P-4m2 CdZnTe2(100) [zincblende (110)] on Pnma Sr3GeO(100) was studied in ML-r2SCAN+rVV10 with HSE06 band edges, where its valence offset (film less substrate) equals -1.15 eV.